Estimates from a network trained on simulations for real and hypothetical materials.

crystal	symmetry	system	functional	result
lead samarium selenide PbSm2Se4	I-42d	(103) slab	an ML model of the study of adsorption in HSE06 (starting from r²SCAN+rVV10's structures)	adsorption energy of O by HSE06 0.95 eV
La3Co2Ge8Pd(110) slab	Cmme	-	an ML model of the study of adsorption in HSE06+D4 (starting from r²SCAN+rVV10's structures)	adsorption energy of CO by HSE06+D4 -1.90 eV
Pt2GaAl	P4/mmm	(100) surface	ML-RPBE	adsorption energy of H by RPBE -0.17 eV
potassium copper selenide KCu3Se2	P-3m1	(0001) slab	ML-DFT-r2SCAN	adsorption energy of H by r2SCAN 1.40 eV